Machine-learning estimates, not calculations

When monoclinic CoGe (110) on a hexagonal Tm (0001) substrate is calculated with ML-predicted r2SCAN+rVV10, the work of separation is 3.73 J/m².

When cubic Pd₁₆S₇ (110) on a cubic NbRuSb (110) substrate is calculated with ML-predicted r2SCAN+rVV10 (remark: this method failed a lab check: work of separation), the work of separation is 2.92 J/m².

We ran ML-predicted r2SCAN+rVV10 on cubic LuPd (110) on a rhombohedral BaSiF₆ (101̄0) substrate (remark: this method failed a lab check: work of separation) and found that its work of separation is 0.61 J/m².

We ran ML-predicted r2SCAN+rVV10 on TaN (112̄0) (P6̄m2) on an orthorhombic YAlO₃ (110) substrate (remark: this method failed a lab check: work of separation) and found that its work of separation is 2.1 J/m².

We ran ML-predicted r2SCAN+rVV10 on Fe2P-type Pd₂Si (101̄0) on a face-centered cubic Pt (110) substrate and found that its work of separation is 3.96 J/m².

When cubic Mo₃Ga (110) on a hexagonal Ru (0001) substrate is calculated with ML-predicted r2SCAN+rVV10, the work of separation is 5.11 J/m².

We ran ML-predicted r2SCAN+rVV10 on cubic LuPd (110) on a hexagonal Ru₇B₃ (112̄0) substrate and found that its work of separation is 4.03 J/m².

We ran ML-predicted r2SCAN+rVV10 on rhombohedral KNdTe₂ (0001) on a hexagonal LiO (101̄2) substrate and found that its work of separation is 0.83 J/m².

When cubic Cu₃NbS₄ (110) on an orthorhombic CsPbBr₃ (010) substrate is calculated with ML-predicted r2SCAN+rVV10, the work of separation is 0.62 J/m².

When body-centered cubic Nb (110) on an orthorhombic Sc₂Se₃ (001) substrate is calculated with ML-predicted r2SCAN+rVV10 (remark: this method failed a lab check: work of separation), the work of separation is 1.83 J/m².

When cubic Ca₃SnO (100) on a cubic KBr (110) substrate is calculated with ML-predicted r2SCAN+rVV10, the work of separation is 0.46 J/m².

We ran ML-predicted r2SCAN+rVV10 on Cu3Au-type NbIr₃ (111) on a cubic ScB₁₂ (111) substrate and found that its work of separation is 5.99 J/m².